Rough figures, taken from calculations and perturbed at random

We ran approximate HSE06 on the N-on-O substitution immediately neighbouring Nb at a site normally held by Sn in rutile SnO2 (remark: N_O–Nb_Sn(+6) may not be converged; the host may rearrange around N_O–Nb_Sn(+6); N_O(+5) can rearrange into a lower defect; N_O(+5) may not be converged; the host may rearrange around N_O(+5)) and found that its binding energy for N_O(+5) + Nb_Sn(+1) → N_O–Nb_Sn(+6) is -0.38 eV. We ran approximate r2SCAN on the 0 state of the He interstitial in Ga2O3 (β-phase) and found that its kinetic barrier to long-range diffusion (along [0 1 0]) is 0.12 eV. When a complex of Ga at an Al site and a La_Al substitution in alpha-Al2O3 (space group R-3c) is calculated with approximate HSE06, the pair binding energy for a Fermi level at mid-gap is -0.16 eV. We ran approximate HSE06 on Hf on In's site next to Mo on In's site in bixbyite In2O3 (space group Ia-3) and found that its complex binding energy for total charge +2 is -0.22 eV. We ran approximate r2SCAN on interstitial Mg [+2] in Y2O3 (space group Ia-3) (bixbyite) and found that its migration barrier (in all three dimensions) is 1.06 eV. When a complex of a H atom at an interstitial site and a H interstitial in rhombohedral LaAlO3 is calculated with approximate HSE06, the transition level above valence band (+2/0) is 3.51 eV. We ran approximate HSE06 on a vacant O site beside substitutional W on the Hf sublattice in baddeleyite-type HfO2 (remark: some electrons of W_Hf–v_O(-3) may be the host's own) and found that its pair binding energy (W_Hf(-1) + v_O(-2) → W_Hf–v_O(-3)) is 2.12 eV. We ran approximate HSE06 on a single N atom replacing O paired with Nb occupying one Zr site at nearest-neighbour distance in baddeleyite (ZrO2) (remark: N_O–Nb_Zr(+6) may not be converged) and found that its charge-conserving binding energy for N_O(+5) + Nb_Zr(+1) → N_O–Nb_Zr(+6) is -0.36 eV. When a nearest-neighbor pair of Mg in place of one Hf atom and Mg at a Hf site in HfZrO4 (space group Pc) (an ordered alloy) is calculated with approximate HSE06 (remark: the host may rearrange around Mg_Hf–Mg_Hf(0); the host may rearrange around Mg_Hf(+1); a lower state of Mg_Hf(+1) may be missing), the binding energy with the Fermi level at the host's own trapped hole's level is 1.23 eV. When B on Ga's site next to Sn on Ga's site in wurtzite GaN (space group P63mc) is calculated with approximate HSE06, the binding energy with the Fermi level at the valence band's top is 0.24 eV. We ran approximate HSE06 on the H_i-O_i pair in InGaZnO4 (space group P2/m) (an ordered alloy) and found that its binding energy with the Fermi level at mid-gap is -0.16 eV. We ran approximate HSE06 on the P_Si-Si_i complex in diamond cubic Si (remark: P_Si–Si_i(0) has rearranged away from the named sites) and found that its binding energy with the Fermi level at mid-gap is 0.53 eV.